Estimated by a model fitted to DFT

At the estimated HSE06 hybrid DFT level, the Ti(B)-Fᵢ complex in c-boron monoarsenide (remark: shallow levels aren't counted) shows a (-/0) level's depth below the conduction band minimum of 0.24 eV.
At the ML-estimated HSE06 hybrid DFT level, the P(O)-P(Si) complex in α-quartz silicon(IV) oxide (remark: shallow levels aren't counted) shows a (2+/3+) level's depth below the conduction band minimum of 7.43 eV.
At the estimated HSE06 hybrid DFT level, the Ba(In)-Cd(In) complex in indium monophosphide (remark: shallow levels aren't counted) shows a (-/0) level's depth below the conduction band minimum of 0.88 eV.